Values estimated by a neural network for materials that may not exist.

When a-Ga63In16As21 is calculated with ML-r²SCAN+rVV10 (remark: a learned potential made the glass), the formation energy is 0.00 eV/atom. We ran ML-r²SCAN+rVV10 on amorphous Sn85Zn15 oxide (remark: a learned potential made the glass) and found that its formation energy is -1.72 eV/atom. We ran ML-r²SCAN+rVV10 on melt-quenched amorphous (CaO)0.837(Al2O3)0.087(SrO)0.076 (remark: a learned potential made the glass) and found that its formation energy is -3.10 eV/atom. When melt-quenched amorphous Ga15Sb7Se78 is calculated with ML-r²SCAN+rVV10 (remark: a learned potential made the glass), the formation energy is -0.20 eV/atom. When melt-quenched amorphous Si7C85N8 (at.%, 2.926 g/cm3) is calculated with ML-r²SCAN+rVV10 (remark: a learned potential made the glass), the formation energy is 0.48 eV/atom. When melt-quenched amorphous (B2O3)0.55(SiO2)0.45 is calculated with ML-r²SCAN+rVV10 (remark: a learned potential made the glass), the formation energy is -2.66 eV/atom. We ran ML-r2SCAN on amorphous Ti43Ni26P12Ca19 (remark: a learned potential made the glass) and found that its formation energy is -0.33 eV/atom. When amorphous Ni58Ta26Sr16 oxide is calculated with ML-r²SCAN+rVV10 (remark: a learned potential made the glass), the formation energy is -2.43 eV/atom. We ran ML-r2SCAN on a-W80B20 (at.%) (remark: a learned potential made the glass) and found that its formation energy is 0.21 eV/atom. When melt-quenched amorphous (ZrO2)0.619(HfO2)0.276(La2O3)0.105 is calculated with ML-r²SCAN+rVV10 (remark: a learned potential made the glass), the formation energy is -3.72 eV/atom. We ran ML-r²SCAN+rVV10 on melt-quenched amorphous W31Si15Se54 (remark: a learned potential made the glass) and found that its formation energy is -0.37 eV/atom. We ran ML-r²SCAN+rVV10 on amorphous In72P28 oxide (remark: a learned potential made the glass) and found that its formation energy is -2.07 eV/atom. When melt-quenched amorphous (SnO2)0.679(In2O3)0.115(Ga2O3)0.097(ZnO)0.109 is calculated with ML-r²SCAN+rVV10 (remark: a learned potential made the glass), the formation energy is -1.78 eV/atom. We ran ML-r²SCAN+rVV10 on amorphous Cu43Si40Zr17 oxynitride with 32% N (remark: a learned potential made the glass) and found that its formation energy is -1.98 eV/atom. We ran ML-r2SCAN on a-Ca42Ti31La27 (remark: a learned potential made the glass) and found that its formation energy is 0.24 eV/atom. When melt-quenched amorphous (SiO2)0.898(GeO2)0.082(Al2O3)0.02 is calculated with ML-r²SCAN+rVV10 (remark: a learned potential made the glass), the formation energy is -2.87 eV/atom. When non-crystalline 89HfO₂-11GeO₂ (mol%) is calculated with ML-r²SCAN+rVV10 (remark: a learned potential made the glass), the formation energy is -3.51 eV/atom. We ran ML-r²SCAN+rVV10 on amorphous Hf47Cu29Si13Ta11 oxide (remark: a learned potential made the glass) and found that its formation energy is -3.03 eV/atom. We ran ML-r²SCAN+rVV10 on amorphous Sn59Se29Ga12 oxide (remark: a learned potential made the glass) and found that its formation energy is -1.60 eV/atom. We ran ML-r²SCAN+rVV10 on melt-quenched amorphous (In2O3)0.523(Al2O3)0.346(SiO2)0.131 (remark: a learned potential made the glass) and found that its formation energy is -2.39 eV/atom. When amorphous Sn16Se49Si35 is calculated with ML-r²SCAN+rVV10 (remark: a learned potential made the glass), the formation energy is -0.29 eV/atom. When melt-quenched amorphous (HfO2)0.72(SrO)0.16(MgO)0.12 is calculated with ML-r²SCAN+rVV10 (remark: a learned potential made the glass), the formation energy is -3.62 eV/atom. We ran ML-r²SCAN+rVV10 on melt-quenched amorphous Ge44Se54S2 (remark: a learned potential made the glass) and found that its formation energy is -0.16 eV/atom. When melt-quenched amorphous Hf0.69Ti0.22Si0.09O1.357N0.429 is calculated with ML-r²SCAN+rVV10 (remark: a learned potential made the glass), the formation energy is -3.08 eV/atom.